Values estimated by a neural network for possibly hypothetical materials:

With ML-r2SCAN+rVV10, we obtain for a NbSe₂ contact to WS₂ monolayer a unrelaxed work of separation of 0.30 J/m².